Within ML-r2SCAN meta-GGA, the (110) facet of Mg4GeSi [Cmmm] is found to have a surface energy γ of 0.7 J m⁻².